Estimated by a model fitted to DFT

ML-r²SCAN+rVV10 predicts that the cubic Li(111)/hexagonal Al5C3N(0001) interface (remark: this method failed a lab check: work of separation) has a work of separation of 0.85 J/m².

ML-r²SCAN+rVV10 gives the cubic Pd13Te3(100)/cubic ThNiSn(100) interface (remark: this method failed a lab check: work of separation) a work of separation of 2.99 J/m².

ML-r²SCAN+rVV10 gives the hexagonal Ti(10-10)/rhombohedral RbYS2(10-14) interface (remark: this method failed a lab check: work of separation) a work of separation of 1.56 J/m².

ML-r²SCAN+rVV10 gives the hexagonal CaIn2P2(0001)/hexagonal CuI(10-10) interface a work of separation of 0.81 J/m².

ML-r²SCAN+rVV10 gives the Ga2O3(11−20) (corundum structure)–RuAl(110) interface (remark: this method failed a lab check: a work of adhesion's change between two substrates) a work of separation of 2.46 J/m².

ML-r²SCAN+rVV10 predicts that P63/mmc C(0001) on R-3c InF3(01-12) (remark: this method failed a lab check: work of separation) has a work of separation of 0.24 J/m².

ML-r²SCAN+rVV10 predicts that the monoclinic LiTa3O8(110)/orthorhombic Ca2Ge(011) interface has a work of separation of 1.21 J/m².

ML-r²SCAN+rVV10 predicts that the TiAl-terminated Ti3AlC(111) (antiperovskite type)–Re(0001) interface (remark: this method has passed no lab check, and failed one on pairs that react) has a work of separation of 5.19 J/m².